film of Pb(111) on B-type pentoxide-type Ta2O5(110)
functional: ML-r²SCAN+rVV10
remark: this method failed a lab check
ideal work of separation: 0.56 J/m2

CdZnTe2(100) [zincblende (110)]/GeTe2(110) [P4_2/mnm]
functional: ML-r²SCAN+rVV10 with HSE06 band edges
valence band offset (CdZnTe2 relative to GeTe2): -0.20 eV

amorphous As54Al46 oxide
functional: ML-r2SCAN
remark: a learned potential made the glass
estimated E_g (with band tails): 3.57 eV

CuAl2(101)/ZnGeO3(0001)
functional: ML-r²SCAN+rVV10 with HSE06 band edges
remark: this method failed a lab check
n-type barrier height: 0.28 eV